ML estimates for known or invented materials (not first-principles results)

Task: estimate the ML-r2SCAN+rVV10 result for the (111) surface plane of CdAs<sub>2</sub>K<sub>4</sub> (space group Pmm2).
Answer: surface energy γ 0.32 J/m²

Task: estimate the ML-DFT (r2SCAN) result for the (12-38) surface of CaLaGaSiTe2 (space group R-3m).
Answer: surface energy γ 0.38 J/m²

Task: estimate the ML-DFT (r2SCAN) result for the (02-21) surface of CdSbAs (space group R3m).
Answer: surface energy γ 0.35 J/m²

Task: estimate the ML-r2SCAN+rVV10 result for the (110) surface plane of C<sub>18</sub>H<sub>10</sub>N<sub>2</sub>S<sub>2</sub> (space group Pmn2<sub>1</sub>).
Answer: surface energy γ 0.11 J/m²

Q: What does ML-DFT (r2SCAN) give for the (110) surface of CaZnIrO5 (space group C2/c)?
A: The surface energy γ is 0.89 J/m².

Q: What does ML-r2SCAN+D4 give for the (110) surface plane of ScOCl (scandium oxychloride) (space group P2<sub>1</sub>3)?
A: The surface energy γ is 0.67 J/m².

Task: estimate the ML-DFT (r2SCAN) result for the (110) surface plane of CaAg<sub>5</sub>Mg (space group Pnma).
Answer: surface energy γ 0.89 J/m²

Task: estimate the ML-r2SCAN+U result for the (010) surface of HfVO4 (space group C2/m).
Answer: surface energy γ 0.95 J/m²